formula & space group & system & method & formation energy before geometry optimization [eV] \\
\hline
LaAg5 intermetallic & F-43m & neutral vacancy on the Ag sublattice, Ag-rich & ML-r2SCAN meta-GGA & 0.83 \\
Zn2AlO2N & Cmc21 & neutral vacancy on the N sublattice, N-rich & ML-r2SCAN meta-GGA & 4.09 \\
divanadium phosphide & Pnma & neutral vacancy on the vanadium sublattice, V-rich & ML-r2SCAN meta-GGA & 1.64 \\
molybdenum cobalt boride (Mo4Co3B2) & P4/mmm & neutral vacancy on the Mo sublattice, Mo-rich & ML-r2SCAN meta-GGA & 3.13 \\